Estimated by a model fitted to DFT

## film of Ti(0001) on Pd2Si(11−21) (Fe2P structure)
estimated r2SCAN+rVV10 results
remark: this method has passed no lab check, and failed one on pairs that react
ideal work of separation (W_sep): 4.18 J m-2

## film of Zn(0001) on TiSi2(111) (C49 structure)
estimated r2SCAN+rVV10 results
remark: this method has passed no lab check, and failed one on pairs that react
ideal work of separation (W_sep): 1.48 J m-2

## Fd-3m ScNi2(110) on Pnma SrY2O4(001)
estimated r2SCAN+rVV10 results
remark: this method failed a lab check: work of separation
separation work: 1.83 J m-2

## Cmcm Pd3S(001) on P-421c Pd4S(110)
estimated r2SCAN+rVV10 results
separation work: 2.99 J m-2

## orthorhombic Ta3S2(010) covered by cubic ScPd3(100)
estimated r2SCAN+rVV10 results
separation work: 1.58 J m-2

## tetragonal Zr3Te(100) covered by cubic BaMoO3(100)
estimated r2SCAN+rVV10 results
separation work: 3.09 J m-2

## tetragonal AgLaOS(102) covered by cubic NiMnSb(110)
estimated r2SCAN+rVV10 results
remark: this method failed a lab check: work of separation
separation work: 1.51 J m-2

## monoclinic ScTaO4(110) covered by hexagonal MoC(10-10)
estimated r2SCAN+rVV10 results
remark: this method failed a lab check: work of separation
separation work: 1.14 J m-2

## orthorhombic SnS(100) covered by tetragonal Bi2O2Se(103)
estimated r2SCAN+rVV10 results
separation work: 0.47 J m-2

## hexagonal Ta3AlC2(0001) covered by orthorhombic HfTe5(021)
estimated r2SCAN+rVV10 results
separation work: 2.33 J m-2

## C2/m Ni3Sn4(001) on P4/mmm BaNb4O6(100)
estimated r2SCAN+rVV10 results
separation work: 2.01 J m-2

## Cmcm Hf3AlN(001) on P4/mmm TiAl(001)
estimated r2SCAN+rVV10 results
separation work: 4.09 J m-2